Surrogate-model predictions

{"formula": "AlB2-type YSi2(10-10) on top of tetragonal Ni3P(110)", "xc": "ML-r2SCAN+rVV10", "work per unit area to separate the interface into two free surfaces [J/m2]": 2.64}
{"formula": "tetragonal SrMoO4(101) on top of zircon-type NbBO4(100)", "xc": "ML-r2SCAN+rVV10", "work per unit area to separate the interface into two free surfaces [J/m2]": 0.79}
{"formula": "cubic CoSi2(111) on top of cubic CdTe(110)", "xc": "ML-r2SCAN+rVV10", "remark": "this method failed a lab check: work of separation", "work per unit area to separate the interface into two free surfaces [J/m2]": 0.85}
{"formula": "P6/mmm YSi2(10-11) on P-3m1 Sc2C(01-11)", "xc": "ML-r2SCAN+rVV10", "work per unit area to separate the interface into two free surfaces [J/m2]": 2.14}
{"formula": "Zn(0001) on LiYF4(101) (scheelite structure)", "xc": "ML-r2SCAN+rVV10", "remark": "this method failed a lab check: a work of adhesion's change between two substrates", "reversible work per unit area to separate the interface into two free surfaces [J/m2]": 0.3}
{"formula": "monoclinic MgV2O6(001) on top of rhombohedral NaRhO2(10-14)", "xc": "ML-r2SCAN+rVV10", "work per unit area to separate the interface into two free surfaces [J/m2]": 1.04}
{"formula": "orthorhombic CaAg(010) on top of rhombohedral NdAlO3(01-12)", "xc": "ML-r2SCAN+rVV10", "remark": "this method failed a lab check: work of separation", "work per unit area to separate the interface into two free surfaces [J/m2]": 1.47}
{"formula": "Pm-3m LaCd(100) on I4/mmm Ca4Bi2O(001)", "xc": "ML-r2SCAN+rVV10", "remark": "this method failed a lab check: work of separation", "work per unit area to separate the interface into two free surfaces [J/m2]": 0.88}
{"formula": "TaN(10-11) (P-62m) on top of B2 HoMg(110)", "xc": "ML-r2SCAN+rVV10", "work per unit area to separate the interface into two free surfaces [J/m2]": 3.07}
{"formula": "cubic SrMg(100) on top of orthorhombic IrGe(001)", "xc": "ML-r2SCAN+rVV10", "work per unit area to separate the interface into two free surfaces [J/m2]": 2.85}
{"formula": "cubic BN(111)B on top of rhombohedral Ga2O3(0001)", "xc": "ML-r2SCAN+rVV10", "work per unit area to separate the interface into two free surfaces [J/m2]": 3.62}
{"formula": "P-6m2 MoP(10-10) on P-421m BaSe3(001)", "xc": "ML-r2SCAN+rVV10", "remark": "this method failed a lab check: work of separation", "work per unit area to separate the interface into two free surfaces [J/m2]": 1}
{"formula": "Pbcn W2C(010) on Pn-3m Ag2O(110)", "xc": "ML-r2SCAN+rVV10", "remark": "this method failed a lab check: work of separation", "work per unit area to separate the interface into two free surfaces [J/m2]": 3.83}
{"formula": "Fd-3m Si(100) on I4/mcm Ba3TiS5(001)", "xc": "ML-r2SCAN+rVV10", "work per unit area to separate the interface into two free surfaces [J/m2]": 1.1}
{"formula": "Fdd2 Y3Ge5(010) on P21/c ZnAs2(100)", "xc": "ML-r2SCAN+rVV10", "remark": "this method failed a lab check: work of separation", "work per unit area to separate the interface into two free surfaces [J/m2]": 1.1}
{"formula": "cubic SrF2(111) on top of tetragonal Dy2O2Te(102)", "xc": "ML-r2SCAN+rVV10", "work per unit area to separate the interface into two free surfaces [J/m2]": 0.74}
{"formula": "rhombohedral LiCoO2(10-14) on top of orthorhombic Sc2Se3(001)", "xc": "ML-r2SCAN+rVV10", "work per unit area to separate the interface into two free surfaces [J/m2]": 0.77}
{"formula": "zinc-blende ZnTe(100) on top of hexagonal YCuO2(11-22)", "xc": "ML-r2SCAN+rVV10", "work per unit area to separate the interface into two free surfaces [J/m2]": 0.86}
{"formula": "Ca(001) on top of TaN-terminated TaN(11−21) (ε-TaN type)", "xc": "ML-r2SCAN+rVV10", "remark": "this method has passed no lab check, and failed one on pairs that react", "reversible work per unit area to separate the interface into two free surfaces [J/m2]": 1.95}
{"formula": "La(111) on top of SiO2(100) (rutile type)", "xc": "ML-r2SCAN+rVV10", "remark": "this method failed a lab check: a work of adhesion's change between two substrates", "reversible work per unit area to separate the interface into two free surfaces [J/m2]": 0.91}
{"formula": "orthorhombic PtSi(101) on top of rhombohedral KDyS2(0001)", "xc": "ML-r2SCAN+rVV10", "remark": "this method failed a lab check: work of separation", "work per unit area to separate the interface into two free surfaces [J/m2]": 0.41}
{"formula": "perovskite NdRhO3(100) on top of hexagonal GaN(11-20)", "xc": "ML-r2SCAN+rVV10", "work per unit area to separate the interface into two free surfaces [J/m2]": 2.02}
{"formula": "P63/mmc Co(0001) on Fm-3m GeTe(111)", "xc": "ML-r2SCAN+rVV10", "remark": "this method failed a lab check: work of separation", "work per unit area to separate the interface into two free surfaces [J/m2]": 1.43}
{"formula": "P4/mmm MnIr(110) on F-43m AlAs(110)", "xc": "ML-r2SCAN+rVV10", "remark": "this method failed a lab check: work of separation", "work per unit area to separate the interface into two free surfaces [J/m2]": 2.53}